Estimates, from a fitted model

Columns: ML-estimated melting point [K]; ML-estimated highest phonon frequency [cm⁻¹]; ML-estimated heat of formation [eV/atom]; ML-estimated bulk modulus [GPa]
CuO₅Ti₂ 1794 820 -2.68 145
MoZr₂ 1846 220 -0.10 123
Dy₂Te₁₁Ti₄ 1434 250 -1.00 35.0
NaS₈Ta₆ 1925 420 -1.14 107
Al₆P₄S₁₅Ti₉ 1681 450 -1.40 85
C₁₀F₄N₄S₄ 457 2000 -0.09 9.5
K13CeGe4Se16 1058 300 -1.20 19.4
Lu57Ru13 1567 160 -0.31 70